| crystal | space group | system | theory | remark | valence band maximum below the vacuum level [eV] |
|---|---|---|---|---|---|
| Ca2GaRuO6 (calcium gallium ruthenium oxide) | P2_1/c, monoclinic | (10-1) surface, from the bulk band edges | ML-HSE06 | - | 6.92 |
| Y2O2(O2) | P2_1/c, monoclinic | (001) surface, from the bulk band edges | ML-HSE06 | - | 6.49 |
| (001) Sc2NbInSb2Mo3O19 surface | Cm, monoclinic | from the bulk band edges | ML-r2SCAN | - | 7.66 |
| (110) La5Ge3N9 surface | Cmce, orthorhombic | from the bulk band edges | ML-HSE06 | - | 3.72 |
| Ra5Ir2O10 (radium iridium oxide) | C222_1, orthorhombic | (110) surface, from the bulk band edges | ML-r2SCAN | - | 2.92 |
| (010) Al8GeO14 surface | Pmc2_1, orthorhombic | from the bulk band edges | ML-r2SCAN | - | 8.27 |
| TbB3O6 (terbium metaborate) | C2/c, monoclinic | (010) surface, from the bulk band edges | ML-HSE06 | 4f levels left out | 8.49 |
| (102) TmFe2O4Cl surface | P4/mmm, tetragonal | from the bulk band edges | ML-HSE06 | 4f levels left out | 7.17 |
| (100) CaAs10O10S6 surface | C2/c, monoclinic | from the bulk band edges | ML-HSE06 | - | 6.09 |
| Zn2CaMoO6 (zinc calcium molybdenum oxide) | P2_1/c, monoclinic | (001) surface, from the bulk band edges | ML-HSE06 | - | 7.31 |
| (001) Sn2H3CAsO3Cl2 surface | P-1, triclinic | from the bulk band edges | ML-HSE06 | - | 6.58 |
| LaLiBiS3 (lanthanum lithium bismuth sulfide) | P2_1/m, monoclinic | (100) surface, from the bulk band edges | ML-HSE06 | - | 4.74 |